Surrogate-model predictions

β-Ga2O3, extra Cu atom between lattice sites and an extra Cl atom between lattice sites side by side; estimated HSE06; binding energy (positive if they attract) (Cl_i(+1) + Cu_i(+1) → Cl_i–Cu_i(+2)): 0.02 eV